## ordered In0.75Al0.25As (P-43m), H interstitial (H(i)), at the defect's most favorable μ limit
ML-r2SCAN+rVV10 with HSE06 band edges results
remark: further charges may be stable
formation energy with Fermi level in mid gap: 1.75 eV

## Cu2HgGeSeS3 (Cm), Cd substituting for Cu (CdCu), at the defect's most favorable μ limit
ML-r2SCAN with HSE06 band edges results
remark: further charges may be stable
formation energy with Fermi level in mid gap: 0.34 eV

## Li4Mg3Zn9In4S20 (P1), As substituting for S (AsS)
an ML model of the study of a defect (r2SCAN+rVV10, against HSE06's band edges) results
remark: further charges may be stable
defect's formation energy in mid-gap, under the growth that favours it: 1.28 eV

## Y2O3 (yttrium oxide) (P-3m1), vanadium substituting for Y, at the defect's most favorable μ limit
ML-r2SCAN with HSE06 band edges results
remark: further charges may be stable
formation energy with Fermi level in mid gap: 1.21 eV